Machine-learning estimates, not calculations

compound, method, remark, W_sep [J/m²]
cubic RuSi (110) covered by trigonal PtSe2 (0001), surrogate r2SCAN+rVV10, this method failed a lab check: work of separation, 0.97
cubic TiN (100) covered by tetragonal NbRu (110), surrogate r2SCAN+rVV10, -, 3.03
hexagonal Cr2AlC (10-10) covered by tetragonal ZrH2 (101), surrogate r2SCAN+rVV10, -, 1.78
orthorhombic Y3Ge5 (001) covered by tetragonal CoPt (100), surrogate r2SCAN+rVV10, -, 3.26
tetragonal AuI (001) covered by cubic VN (100), surrogate r2SCAN+rVV10, this method failed a lab check: work of separation, 0.46
orthorhombic Ag3Sn (100) covered by hexagonal Ru (10-11), surrogate r2SCAN+rVV10, -, 3.29
tetragonal LaCuOS (102) covered by tetragonal AlInP2 (100) [zincblende (110)], surrogate r2SCAN+rVV10, -, 1.1
P-3m1 ZrSe2(0001) on I41/amd ScPO4(100), surrogate r2SCAN+rVV10, -, 0.21
orthorhombic GeS (100) covered by tetragonal IrO2 (100), surrogate r2SCAN+rVV10, this method failed a lab check: work of separation, 1.68
Ag (001)/C (111) (diamond structure) stack, surrogate r2SCAN+rVV10, this method failed its lab check, 0.94
Sn (100)/YVO4 (100) (zircon type) stack, surrogate r2SCAN+rVV10, this method failed a lab check: a work of adhesion's change between two substrates, 0.43
hexagonal MgTe (10-10) covered by cubic NaI (100), surrogate r2SCAN+rVV10, -, 0.25